Machine-learning estimates, not calculations

α-Al2O3, Be in place of one Al atom paired with La in place of one Al atom
functional: ML-predicted HSE06
remark: shallow levels aren't counted
thermodynamic +1/0 level above the valence band: 1.2 eV

wurtzite GaN, F atom occupying a N site next to interstitial C
functional: estimated HSE06
remark: shallow levels aren't counted
transition level above valence band (+2/+1): 1.48 eV

monoclinic HfO2, complex of substitutional selenium on the oxygen sublattice and interstitial lithium
functional: estimated HSE06
remark: shallow levels aren't counted
transition level above valence band (+1/-1): 5.25 eV

cubic BN, Zr on the B site next to interstitial K
functional: ML-HSE06
remark: shallow levels aren't counted
+1/0 level, VBM-referenced: 4.24 eV

InGaZnO4 (space group P2/m), As occupying one Zn site and the Zr-on-Ga substitution on neighbouring sites, an ordered alloy
functional: ML-estimated HSE06
remark: shallow levels aren't counted
location of ε(+4/+2) above the valence band edge: 1.45 eV

rock-salt MgO, V_Mg vacancy next to a C atom at an interstitial site
functional: surrogate HSE06
remark: shallow levels aren't counted
location of ε(-2/-3) above the valence band edge: 6.26 eV

wurtzite AlN (space group P63mc), Be on Al's site next to interstitial C
functional: surrogate HSE06
remark: shallow levels aren't counted
(-1/-2) level measured from the valence band maximum: 4.63 eV

bulk 2H-MoS2, nearest-neighbor pair of a N interstitial and a V_S vacancy
functional: ML-HSE06
remark: shallow levels aren't counted
transition level above valence band (0/-1): 0.65 eV

tetragonal GeO2, Ca substituting for Ge next to a Sr_Ge substitution
functional: surrogate HSE06
remark: shallow levels aren't counted
-1/-2 charge-state transition energy above the VBM: 1.65 eV

hafnon (HfSiO4), Be at an interstitial site next to vanadium at an interstitial site
functional: ML-predicted HSE06
remark: shallow levels aren't counted
(3+/4+) level relative to the valence band maximum: 2.87 eV

4H-SiC, substitutional Ga on the C site and C on the Si sublattice side by side
functional: ML-predicted HSE06
remark: shallow levels aren't counted
transition level above valence band (+1/0): 0.7 eV

orthorhombic Si2N2O, single Co interstitial paired with Ge occupying one Si site at nearest-neighbour distance
functional: estimated HSE06
remark: shallow levels aren't counted
position of the -1/-3 level above the VBM: 6.43 eV

wurtzite ZnO, In occupying one Zn site adjacent to a single Te atom replacing O
functional: ML-predicted HSE06
remark: shallow levels aren't counted
transition level above valence band (+2/+1): 0.01 eV